Approximate values: calculated results with some random noise added.

Method: approximate hybrid DFT (HSE06); property: binding energy of the complex for n-type limit, EF = Ec (isolated defects minus complex); structure: a Ga atom occupying an Al lattice site neighboring a Ga atom occupying an Al lattice site in corundum (aluminium oxide) (remark: some electrons of Ga_Al–Ga_Al(-2) may be the host's own; some electrons of Ga_Al(-2) may be the host's own); value: about -1.34 eV.
The entry for the Al₀.₅₆₂₅Ga₀.₄₃₇₅N/In₀.₂₅Ga₀.₇₅N interface, coherently strained to (10−10)-oriented GaN (remark: this method failed a lab check: barrier for holes) records the approximate HSE06 + spin-orbit coupling valence band discontinuity ΔEv (positive if higher in the first layer) as about -0.58 eV.
For the segregation energy from bulk Si₀.₇₅Ge₀.₂₅ for H as an interstitial at the interface of Si0.75Ge0.25 on Si(001) (0.84×10¹⁴ per cm²) (remark: the alloy is an ordered stand-in), the approximate DFT (r2SCAN) value is about -0.01 eV.
For the migration energy (Em) parallel to [0 1 0] of K migration by the interstitial mechanism in Al2O3 (C2/m, θ-phase, charge +1), approximate DFT (r2SCAN) yields about 0.95 eV.
The value we adopt for the approximate r2SCAN+rVV10 with HSE06 band edges valence band discontinuity ΔEv (positive if higher in the bottom layer) of a Mo₀.₅W₀.₅Te₂/MoSTe van der Waals heterostructure (remark: this method failed a lab check: barrier for holes) is 0.04 eV.
In this work, the valence band discontinuity ΔEv (positive if higher in the bottom layer) for a PtSTe/MoSe₂ van der Waals heterostructure (remark: this method failed a lab check: barrier for holes) at the approximate r2SCAN+rVV10 with HSE06 band edges level is about -0.49 eV.
In approximate DFT (r2SCAN), the peak energy of the highest guest-atom jump associated with diffusion of the Fe(B)-V(B) complex in BAs (boron monoarsenide) (F-43m, zinc-blende, -3 charge state, unpaired electrons: 1) (remark: If the spin changes on the way, to 3 unpaired electrons, the barrier in r2SCAN could be as low as 2.51 eV; In HSE06 the form with 3 unpaired electrons is 0.38 eV lower, and its own barrier is 2.86 eV; In r2SCAN, in the smaller cell, this record's own spin lies at only 2.30 eV at the highest saddle of the path with 3 unpaired electrons) is 1.88 eV.
At the approximate DFT (r2SCAN) level, the lowest obtained energy ΔE_min at 4.74 Å defect spacing and charge -1, measured from the closest-pair configuration for an O atom occupying a S lattice site neighboring a N atom occupying a S lattice site in tungstenite (tungsten disulphide) (P6₃/mmc) is 0.02 eV.
Note that the approximate DFT (r2SCAN) (0/2-) defect level above the top of the valence band for a Ti atom occupying a Hf lattice site neighboring a Sr atom occupying a Hf lattice site in polar orthorhombic hafnium dioxide (Pca2₁) (remark: the host may rearrange around Sr_Hf–Ti_Hf(0)) is about 0.56 eV.
Next is a Σ3(112) grain boundary in Cu, second form, with S in hole 1, where approximate r2SCAN (Ansatz, relaxing) puts the E_seg per defect at -0.71 eV.
